crystal  symmetry  system  theory  remark  result
Rb2CrF8  Pnma  -  ML-r2SCAN+rVV10  -  hole mass 13.3 m_e
Mg2Mn3O8  C2/m  -  ML-r2SCAN+U and HSE06  -  static dielectric constant 12.5
Sc7Ti4N12  C2/m  -  ML-r2SCAN  -  bulk modulus 220 GPa
Co5Ni4B  Imm2  -  ML-r2SCAN  -  formation energy 0.00 eV/atom
trigonal TiS2(0001) covered by cubic CdO(100)  -  -  ML-r2SCAN+rVV10 with HSE06 band edges  -  valence offset (film less substrate) -0.47 eV
H2Si2O3  P321  -  ML-r2SCAN  -  mean electron effective mass 1.22 m_e
NbV2GaIr2Ru2Rh13  R3  paired Ru-on-Rh and Rh-on-Ru antisites, charge: 0  ML-r2SCAN  -  energy to exchange two nearby atoms -0.21 eV
Ni2Zn11  I-43m  paired Ni-on-Zn and Zn-on-Ni antisites, charge: 0  ML-r2SCAN  -  energy to exchange two nearby atoms 0.24 eV
orthorhombic SrSi6N8(100) covered by trigonal HfS2(0001)  -  -  ML-r2SCAN+rVV10 with HSE06 band edges  -  valence offset (film less substrate) 0.83 eV
W(110) in contact with LiF(001) (rock salt structure)  -  -  ML-r2SCAN+rVV10  this method failed a lab check  work of separation 0.37 J/m²
FeNiPt6  P4/mmm  neutral nickel vacancy (V(Ni)), Ni-rich  ML-r2SCAN  -  formation energy 0.75 eV
ZnGeO3  R-3  germanium-site niobium (Nb(Ge))  ML-HSE06  further charges may be stable  transition level above valence band (+1/0) 3.98 eV
SrZnPF  P4/nmm  -  ML-r2SCAN  -  mean electron effective mass 0.29 m_e
CsAgI2  C2/c  -  ML-r2SCAN  -  mean electron effective mass 0.34 m_e
La2CuSi(010) surface  Amm2  -  ML-r2SCAN  -  work function 2.49 eV
KNbO3/Ba0.5Sr0.5Hf0.25Ti0.75O3 on a (001) PrScO3 substrate  -  -  an ML model of a dielectric-dependent hybrid + SOC  this method failed a lab check  hole barrier from the first layer into the second 0.07 eV
Zr8Ta4Sn5C8(0001) surface  P-6m2  -  ML-r2SCAN  -  work function 5.14 eV
Fe2CuGa(101) surface  P4/mmm  -  ML-r2SCAN  -  adsorption energy of H by r2SCAN -0.70 eV
YScWN4  Pnma  -  ML-r2SCAN  without LO-TO splitting  highest zone-center phonon frequency 941 cm-1
RbC9(10-1) surface  C2/m  -  ML-r2SCAN  -  work function 2.73 eV
SrSc4Al5  P4/mmm  neutral aluminum vacancy (V(Al)), Al-rich  ML-r2SCAN  -  formation energy 1.14 eV
Gd3Hf4BiO14  C2/m  at 300 K  ML-r2SCAN  -  isotopically pure lattice thermal conductivity 1.62 W/(m K)
CaMg2(PO4)2(100) surface  P-1  from the bulk band edges  ML-r2SCAN  -  ionization energy 7.68 eV
GeS2  P42/nmc  sulfur-site chlorine (Cl(S))  ML-HSE06  further charges may be stable  transition level above valence band (+1/0) 1.40 eV